Estimated by a model fitted to DFT

At the estimated HSE06 level, the vacancy–aluminum complex (V$_{\mathrm{Hf}}$–Al$_{\mathrm{Hf}}$) in orthorhombic HfO$_2$ (Pca2$_1$, orthorhombic) shows an E$_b$ for (Al$_{\mathrm{Hf}}$–V$_{\mathrm{Hf}}$)[2-] formed from Al$_{\mathrm{Hf}}$[-] + V$_{\mathrm{Hf}}$[-] (> 0 is attractive) of 0.56 eV.